# ML estimates for known or invented materials (not first-principles results)

CuBrF (Pmmn) by ML-r2SCAN+U+rVV10 -> energy of formation -1.04 eV per atom
amorphous Ga27Se73 by ML-r2SCAN+D3 (remark: a learned potential made the glass) -> formation energy -0.33 eV/atom
largely disordered Zn3Ba on HfO2 by ML-r²SCAN (remark: a learned potential made the glass; this method failed a lab check) -> effective work function 3.33 eV
NdGaO3(001)/Ge(110), fit 2 by ML-r2SCAN+rVV10 with HSE06 band edges (remark: 4f levels left out) -> valence offset (film less substrate) -4.13 eV
RhPd3Bi8 (P2/m) by ML-HSE -> predicted band gap 0.00 eV
Co2Hf2NbN5 (P-3m1) by ML-r²SCAN -> shear modulus 98 GPa
HgBi3Sb5S2O19 (P-421m) by ML-r2SCAN+D4 -> static permittivity 29.6
CaIrIn4 (Cmcm), neutral missing Ca atom (v_{Ca}), Ca-rich limit by ML-r²SCAN -> defect formation energy 2.55 eV
BaAg2SnSi (P1) by ML-r²SCAN -> predicted band gap 0.00 eV
c-BN(001) with an Er3Si5 overlayer by ML-r²SCAN -> interface energy 2.86 J/m²
ThRh (Cmcm) by ML-r2SCAN+rVV10 -> bulk modulus 124 GPa
Nd2AlGaPo2O12 (C2) by ML-r2SCAN+U -> hole mass 5.8 m_e
a-Ge–As–Sb–Te–Se (17 at.% Ge, 15 at.% As, 9 at.% Sb, 40 at.% Te and 19 at.% Se) by ML-r2SCAN+D3 (remark: a learned potential made the glass) -> predicted gap without tail states 1.15 eV
ML TiS3 on a TiTe2 electrode by ML-r2SCAN+rVV10 with HSE06 band edges (remark: this method failed a lab check) -> electron barrier 0.41 eV
OsAs4 (C2/c), (31-1) surface, from the bulk band edges by ML-r²SCAN -> ionization potential 4.92 eV
monolayer SnS2 on Hf(10-10) by ML-r2SCAN+rVV10 -> unrelaxed work of separation 8.85 J/m²
Ir(001)/Co2Si-type Ni2Si(100) by ML-r2SCAN+rVV10 (remark: this method failed a lab check) -> work of separation 4.70 J/m²
Mo–W–Al metallic glass (61 at.% Mo, 30 at.% W and 9 at.% Al) by ML-r²SCAN (remark: a learned potential made the glass; the modulus is about 15% above a fully relaxed glass's) -> Young's modulus 187 GPa
Sm2MgO4 (Pbam) by ML-HSE (remark: 4f levels left out) -> predicted band gap 4.51 eV
monolayer WSSe (Se side down) on HfTe2 by ML-r2SCAN+rVV10 with HSE06 band edges (remark: this method failed a lab check) -> electron barrier 1.53 eV
Sr3YV3O12 (Aem2) by ML-r²SCAN (remark: without LO-TO splitting) -> top optical phonon 932 cm⁻¹
YLaPtAl (P-3m1) by ML-r²SCAN -> predicted band gap 0.00 eV
amorphous As34Sb8Si6Se52 by ML-HSE (remark: a learned potential made the glass) -> predicted gap without tail states 2.17 eV
AcAg2Pd6S3 (Cmm2) by ML-r²SCAN -> plasma frequency 2.20 eV